ML estimates for known or invented materials (not simulated directly).

ML-r²SCAN run on rhodium (Rh), dilute Nb impurity finished: solution energy relative to the elemental solute = -2.0 eV
ML-r²SCAN run on hexagonal BiCo (space group No. 194), Bi/Co site exchange, charge: 0 finished: energy required to interchange two atoms on nearby lattice sites = 3.2 eV
ML-r2SCAN+rVV10 run on Sb0.54Te0.36Ge0.1 glass (remark: a learned potential made the glass) finished: formation energy relative to the pure elements = 0.1 eV per atom
an ML model of the study of adsorption in HSE06+D4 (starting from r2SCAN+rVV10's structures) run on orthorhombic iron arsenide (FeAs) (space group No. 62), (010) facet finished: adsorption energy E_ads of CO calculated using HSE06 with the D4 dispersion correction = -1.6 eV
ML-r²SCAN run on orthorhombic Rh2NaO4(100) surface (space group No. 59) finished: energy of adsorption of OH (r²SCAN meta-GGA) = 0.7 eV
ML-RPBE run on orthorhombic Ni3O4(201) surface (space group No. 65) finished: RPBE-calculated adsorption energy E_ads for OH = 0.8 eV
ML-r2SCAN+rVV10 run on I-42d SiO2(110) on P-3m1 Ba3MgNb2O9(01-11) (remark: this method failed a lab check) finished: work of separation (WoS) = 2.0 J/m²
ML-r2SCAN+rVV10 run on amorphous Mo oxynitride with 42% N (remark: a learned potential made the glass) finished: modulus of elasticity in tension = 114 GPa
ML-r2SCAN+rVV10 with HSE06 band edges run on trigonal Sn2ZrSe6 (space group No. 156), Sn on the Se site (remark: further charges may be stable) finished: acceptor level (0/-) above Ev = 0.9 eV
ML-r²SCAN run on orthorhombic Pt8Ta2Ge (space group No. 71) finished: E_form = -0.6 eV per atom
ML-r2SCAN+U+rVV10 run on triclinic Mo3Cr2LiO12 (space group No. 2) finished: estimated band-gap energy = 1.2 eV
an ML model of a learned potential run on Si0.6Sc0.21La0.19O1.8 glass finished: mass density ρm = 3.4 g cm⁻³